Estimates, from a fitted model

For each compound: ML-estimated bulk modulus [GPa]; ML-estimated atomic volume [Å³ per atom]; ML-estimated ΔH_f [eV/atom]; ML-estimated Young modulus [GPa]
Fe2NiS4 | 79 15.7 -0.53 99
Tc3FeBr15 | 13.0 30 -0.60 18.5
BiSc3O6 | 146 12.7 -3.2 183
V2Co4O9 | 133 11.0 -1.8 132
Y3Sb5O12 | 61 16.2 -2.4 86
RuZr2 | 136 19.4 -0.44 88
NiAg0.06H26C10N6Cl1.94O8 | 18.1 9.2 -0.47 25.0
Ir2Y2Se7 | 84 22 -1.1 94
molybdenum dinitride | 333 9.7 -0.25 459
TiZn0.35Sb2.65 | 79 22 -0.38 118
Ni0.2Mg0.8O | 163 9.3 -2.7 293
FeNbO | 212 11.9 -1.4 263
SbS | 26.8 25 -0.27 37.5
Pb2Pt | 85 24 -0.24 63
Os2Tm | 233 17.5 -0.33 224
RbCs3F4 | 26.2 26 -2.9 28.9
ordered Cs0.5Na0.5I | 12.6 43 -1.6 16.1
Se15Si4 | 13.7 28 -0.34 19.7
Sr2ZnMg2Bi2O8 | 88 14.4 -2.3 116
La2B0.4537C2.5713 (I-43d, #220) | 93 17.4 -0.40 123
PrCoSi2Mo2 | 150 16.8 -0.53 200
SeBr2 | 10.1 33 -0.21 15.1
Rh1.98Ir0.02MoO6 | 234 10.6 -1.4 190
Re0.7Mo0.3 | 337 15.0 0.03 355
Sn4Nd4YAsO18 | 168 13.2 -2.8 189
CoPt3Ce | 165 16.9 -0.75 160
Al4Y2S9 (Pbam, #55) | 69 20 -1.7 93
Ir3Cs | 95 22 0.12 110
Ga2Ta | 130 17.0 -0.21 192
Nd5Ge2H3O10 | 104 13.4 -2.8 120
Bi3SrI11 | 13.0 43 -0.66 18.0
TeP | 25.8 26 0.02 40.6